Surrogate-model predictions

Calculations on P4/mbm Ta3B2(100) on Cmcm CaTi2O4(010) with ML-estimated r2SCAN+rVV10 yield a work of separation of 3.24 J/m².